- Rb₂CaH₄ in I4/mmm: ML-DFT-r2SCAN (remark: without LO-TO splitting) highest zone-center phonon 1123 cm-1
- ordered Mg₀.₆Cd₀.₄Ga₂Te₀.₈Se₁.₂ in Pmc2₁: ML-r2SCAN+rVV10 (remark: without LO-TO splitting) highest zone-center phonon 310 cm-1
- BaSrNiWO6 in F-43m: ML-r2SCAN+U (remark: without LO-TO splitting) highest zone-center phonon 855 cm-1
- La3InSe6 in Pnnm: ML-r2SCAN+rVV10 (remark: without LO-TO splitting) highest zone-center phonon 242 cm-1
- Sr₂Sn₃O₈ in P6₃mc: ML-DFT-r2SCAN (remark: without LO-TO splitting) highest zone-center phonon 638 cm-1
- K₃RuH₇ in Fmm2: ML-DFT-r2SCAN (remark: without LO-TO splitting) highest zone-center phonon 2025 cm-1
- NaCa₂AlSe₄ in Pmn2₁: ML-DFT-r2SCAN (remark: without LO-TO splitting) highest zone-center phonon 361 cm-1
- Ca2TiO(PO4)2 in Cc: ML-DFT-r2SCAN (remark: without LO-TO splitting) highest zone-center phonon 1146 cm-1
- Ba₂Ca₁₈ZnBi₁₀P₄ in F222: ML-r2SCAN+rVV10 (remark: without LO-TO splitting) highest zone-center phonon 297 cm-1
- ordered W₀.₅Mo₁.₅OS₃ in P6̄m2: ML-r2SCAN+rVV10 (remark: without LO-TO splitting) highest zone-center phonon 589 cm-1
- La3CTe in Pm-3m: ML-DFT-r2SCAN (remark: without LO-TO splitting) highest zone-center phonon 285 cm-1
- Ag₅OsO₆ in C2/m: ML-DFT-r2SCAN (remark: without LO-TO splitting) highest zone-center phonon 708 cm-1